- rhombohedral MoGaNa2O4 in R-3m, No. 166: ML-r2SCAN+U conduction-band effective mass 0.43 m_0
- monoclinic Nb16Ca7SrO32 in Cm, No. 8: ML-r²SCAN conduction-band effective mass 4.5 m_0
- orthorhombic Na2CaC2O6 in P2_12_12_1, No. 19: ML-r²SCAN conduction-band effective mass 0.77 m_0
- tetragonal CrMn4BaAs4O18 in I4/m, No. 87: ML-r²SCAN conduction-band effective mass 3.1 m_0
- monoclinic InFrCl2 in C2/m, No. 12: ML-r2SCAN+rVV10 conduction-band effective mass 0.70 m_0
- cubic W3Ru3Ca2Sr3BaO18 in F-43m, No. 216: ML-r2SCAN+U conduction-band effective mass 1.41 m_0
- triclinic Ru2V3SbP6S24 in P1, No. 1: ML-r2SCAN+U conduction-band effective mass 11.4 m_0
- trigonal CrAgRbO4 in P31c, No. 159: ML-r²SCAN conduction-band effective mass 9.2 m_0
- tetragonal NbAlBe2N4 in I-42m, No. 121: ML-r2SCAN+rVV10 conduction-band effective mass 0.61 m_0
- monoclinic Br8H8Si6Ga8 in C2/m, No. 12: ML-r2SCAN+rVV10 conduction-band effective mass 0.41 m_0
- triclinic C10H8INO in P-1, No. 2: ML-r2SCAN+rVV10 conduction-band effective mass 5.2 m_0
- orthorhombic NiVO5As in Pnma, No. 62: ML-r2SCAN+U conduction-band effective mass 7.2 m_0